Surrogate-model predictions

## alpha-Al2O3 [R-3c], Mn on Al's site next to Ti on Al's site
ML-HSE06 hybrid DFT results
remark: shallow levels aren't counted
charge-state transition level (0/-) referenced to the VBM: 4.61 eV

## α-quartz SiO2 [P3221], P on O's site next to interstitial vanadium (V, which isn't a vacancy)
ML-HSE06 hybrid DFT results
remark: shallow levels aren't counted
charge-state transition level (4+/3+) referenced to the VBM: 0.22 eV

## monoclinic HfO2 [P21/c], Al on Hf's site next to a vacancy of Hf
surrogate HSE06 hybrid DFT results
remark: shallow levels aren't counted
charge-state transition level (3-/5-) referenced to the VBM: 2.46 eV

## monoclinic ordered Hf₀.₅Zr₀.₅O₂ [Pc, #7], lanthanum replacing zirconium complexed with a vacant zirconium site, atomically ordered alloy
estimated HSE06 hybrid DFT results
remark: shallow levels aren't counted
charge-state transition level (+/0) referenced to the VBM: 0.74 eV

## wurtzite ZnO, germanium replacing zinc complexed with niobium replacing zinc
estimated HSE06 hybrid DFT results
remark: shallow levels aren't counted
charge-state transition level (3+/2+) referenced to the VBM: 1.72 eV

## 4H-SiC, sulfur replacing carbon complexed with tellurium replacing carbon
estimated HSE06 hybrid DFT results
remark: shallow levels aren't counted
charge-state transition level (4+/2+) referenced to the VBM: 1.54 eV

## monoclinic InGaZnO₄ (indium gallium zinc oxide) [P2/m, #10], calcium replacing zinc complexed with interstitial nitrogen, atomically ordered alloy
ML-predicted HSE06 hybrid DFT results
remark: shallow levels aren't counted
charge-state transition level (3+/2+) referenced to the VBM: 0.18 eV

## zinc-blende InP [F-43m], interstitial Fe next to interstitial Fe
surrogate HSE06 hybrid DFT results
remark: shallow levels aren't counted
charge-state transition level (+/0) referenced to the VBM: 1 eV

## β-Si₃N₄, selenium replacing nitrogen complexed with selenium replacing nitrogen
surrogate HSE06 hybrid DFT results
remark: shallow levels aren't counted
charge-state transition level (2+/0) referenced to the VBM: 3.93 eV

## bromellite (BeO), fluorine replacing oxygen complexed with nitrogen replacing oxygen
ML-HSE06 hybrid DFT results
remark: shallow levels aren't counted
charge-state transition level (2-/4-) referenced to the VBM: 9.43 eV

## tungstenite (WS₂) [P6₃/mmc, #194], hafnium replacing tungsten complexed with silicon replacing tungsten
ML-HSE06 hybrid DFT results
remark: shallow levels aren't counted
charge-state transition level (0/-) referenced to the VBM: 0.08 eV

## β-Ga₂O₃ [C2/m, #12], lithium replacing gallium complexed with interstitial nitrogen
ML-HSE06 hybrid DFT results
remark: shallow levels aren't counted
charge-state transition level (3+/2+) referenced to the VBM: 0.78 eV